Calculated results with some random noise added

{"formula": "monoclinic HfO2", "case": "Sn_Hf–Sn_Hf complex", "xc": "approximate HSE", "remark": "some electrons of Sn_Hf–Sn_Hf(-4) may be the host's own; the host may rearrange around Sn_Hf–Sn_Hf(-4)", "binding energy (positive if they attract) (Sn_Hf(-2) + Sn_Hf(-2) → Sn_Hf–Sn_Hf(-4)) [eV]": -0.27}
{"formula": "monoclinic ZrO2", "case": "H_i–Mg_Zr complex", "xc": "approximate HSE", "binding energy (positive if they attract) (Fermi level at mid-gap) [eV]": 0.56}